# Learned estimates of DFT results for real and hypothetical materials (not first-principles results)

* Mg₂Ta₆O₁₅(TeO₃)₂ in C2/m, monoclinic, (100) face, from the bulk band edges: ML-HSE06 IP 7.45 eV
* Cd2SiO4 in Pnma, (011) surface, from the bulk band edges: ML-r²SCAN IP 6.26 eV
* MgCdPbCS6 in Cmmm, (010) surface: ML-r²SCAN+rVV10 surface energy γ 0.28 J/m2
* IrB₃ in P6̄m2, hexagonal: ML-r²SCAN formation energy from the elements -0.02 eV per atom
* film of Ge₂ON₂(110) on InP(110): ML-r²SCAN+rVV10 with HSE06 band edges ΔEv (Ge₂ON₂ relative to InP) -1.83 eV
* HfMgCu₂Te₃Se in P4/nmm, tetragonal: ML-r²SCAN+rVV10 (remark: without LO-TO splitting) maximum zone-center phonon frequency (no LO-TO splitting) 283 1/cm
* film of Sn(100) on PbWO₄(001): ML-r²SCAN+rVV10 with HSE06 band edges Schottky barrier to the conduction band 1.13 eV
* Ag₂BeGeSe₄ in I4̄, tetragonal: ML-DD-r²SCANH with spin-orbit coupling predicted bandgap 1.87 eV
* junction between β-Al₀.₇₅In₀.₅Ga₀.₇₅O₃ and β-AlGaO₃, coherently strained to (010)-oriented β-Ga₂O₃: an ML model of a dielectric-dependent hybrid with spin–orbit coupling (remark: this method failed a lab check) ΔEv (β-Al₀.₇₅In₀.₅Ga₀.₇₅O₃ relative to β-AlGaO₃) 0.05 eV
* LiCeClF₄ in C2/m, monoclinic: ML-r²SCAN predicted bandgap 1.38 eV
* SnO₂(100) with a hexagonal C(0001) overlayer, fit 2: ML-r²SCAN+rVV10 with HSE06 band edges (remark: this method failed a lab check) Schottky barrier to the conduction band -0.30 eV
* monoclinic Ga₂O₃(100) with a MoGe₂(100) overlayer: ML-r²SCAN+rVV10 (remark: this method failed a lab check) ideal work of separation 0.71 J/m2